1. NaCaBiWO6 (space group Pna21, orthorhombic): ML-r2SCAN total (electronic + ionic) dielectric constant 12.4
2. Fr3InP2 (space group P-3m1, trigonal): ML-r2SCAN and r2SCAN+rVV10 total (electronic + ionic) dielectric constant 11.9
3. CaPb2SnS4 (space group P2/m, monoclinic): ML-r2SCAN and r2SCAN+rVV10 total (electronic + ionic) dielectric constant 113
4. UVGaO4 (space group C2/c): ML-r2SCAN+U and HSE06 total (electronic + ionic) dielectric constant 15.0
5. Y3Hf3TlCu2S12 (space group P21, monoclinic): ML-r2SCAN and PBEsol+U total (electronic + ionic) dielectric constant 19.2
6. Ba3Al2(PO4)4 (space group P21/c): ML-r2SCAN total (electronic + ionic) dielectric constant 8.6
7. Cu2HfSe3 (space group Cc, monoclinic): ML-r2SCAN total (electronic + ionic) dielectric constant 13.8
8. NaScO2 (space group P63/mmc): ML-r2SCAN total (electronic + ionic) dielectric constant 14.0